Machine-learning estimates for known or invented materials (not first-principles results).

[ML-DFT (r2SCAN)] Sn3Au4AgLa2 (No. 115): RMS Fermi velocity = 6.33 ×10⁵ m/s